## Y2CuO4 (space group I4/mmm), Cu and Y on each other's sites, charge: 0
ML-r2SCAN results
ΔE for site exchange of a nearby atom pair: 2.3 eV

## Hf2Zr2C3O (space group C2/m), Hf–Zr antisite pair, charge: 0
ML-r2SCAN+U results
ΔE for site exchange of a nearby atom pair: -0.1 eV

## NiNb2O6 (space group P-1), Ni–Nb antisite pair, charge: 0
ML-r2SCAN+U results
ΔE for site exchange of a nearby atom pair: 1.7 eV

## MnVTe4 (space group P2/m), Te–Mn antisite pair, charge: 0
ML-r2SCAN results
ΔE for site exchange of a nearby atom pair: 1.9 eV

## VMoO5 (space group P4/n), Mo and V on each other's sites, charge: 0
ML-r2SCAN+U+rVV10 results
ΔE for site exchange of a nearby atom pair: 0.2 eV

## CaSn4Te5 (space group Cmmm), Ca–Sn antisite pair, charge: 0
ML-r2SCAN+rVV10 results
ΔE for site exchange of a nearby atom pair: -0.1 eV

## Zr2Mg12P7 (space group P-6), Mg–Zr antisite pair, charge: 0
ML-r2SCAN results
ΔE for site exchange of a nearby atom pair: 0.7 eV

## TiNbN2 (space group P4/mmm), Nb–Ti antisite pair, charge: 0
ML-r2SCAN results
ΔE for site exchange of a nearby atom pair: -0.3 eV

## Hf2Si (space group I4/mcm), Hf–Si antisite pair, charge: 0
ML-r2SCAN results
ΔE for site exchange of a nearby atom pair: 5.3 eV

## Sr5Rh2Zn5 (space group C2/m), Rh–Zn antisite pair, charge: 0
ML-r2SCAN results
ΔE for site exchange of a nearby atom pair: 0.5 eV

## Ba2Fe2O5 (space group Cccm), Ba–Fe antisite pair, charge: 0
ML-r2SCAN results
ΔE for site exchange of a nearby atom pair: 3.9 eV

## Cr47C48As (space group P-62m), As–C antisite pair, charge: 0
ML-r2SCAN results
ΔE for site exchange of a nearby atom pair: 3.2 eV

## ZrFeAs (space group P4/nmm), Fe–Zr antisite pair, charge: 0
ML-r2SCAN results
ΔE for site exchange of a nearby atom pair: 2.9 eV

## FeVO4 (space group C2/m), Fe–V antisite pair, charge: 0
ML-r2SCAN+U results
ΔE for site exchange of a nearby atom pair: 1.4 eV

## NaMo3Se3 (space group P63/m), Se–Na antisite pair, charge: 0
ML-r2SCAN+rVV10 results
ΔE for site exchange of a nearby atom pair: 4.2 eV

## Mg6AgZn5 (space group Cmmm), Ag and Zn on each other's sites, charge: 0
ML-r2SCAN results
ΔE for site exchange of a nearby atom pair: -0.2 eV

## CuSn4Te35Pd7 (space group Cc), Te and Pd on each other's sites, charge: 0
ML-r2SCAN results
ΔE for site exchange of a nearby atom pair: 1.2 eV

## Rb5NdO4 (space group Pbca), Rb–Nd antisite pair, charge: 0
ML-r2SCAN results
ΔE for site exchange of a nearby atom pair: 1.5 eV

## YScO2(O2) (space group P-1), Y–Sc antisite pair, charge: 0
ML-r2SCAN results
ΔE for site exchange of a nearby atom pair: 0.4 eV

## In2VO4 (space group Fd-3m), V–In antisite pair, charge: 0
ML-r2SCAN+U results
ΔE for site exchange of a nearby atom pair: 0.6 eV

## Mg2Cd2ZnTe5 (space group I-4m2), Cd–Zn antisite pair, charge: 0
ML-r2SCAN+rVV10 results
ΔE for site exchange of a nearby atom pair: -0.1 eV

## Mg2Zr3Pt3 (space group P63/mmc), Zr–Mg antisite pair, charge: 0
ML-r2SCAN results
ΔE for site exchange of a nearby atom pair: 0.6 eV

## RaPtS2 (space group Cmcm), Pt–S antisite pair, charge: 0
ML-r2SCAN+rVV10 results
ΔE for site exchange of a nearby atom pair: 3.0 eV

## B3AlAs4 (space group P-43m), Al–B antisite pair, charge: 0
ML-r2SCAN results
ΔE for site exchange of a nearby atom pair: 0.9 eV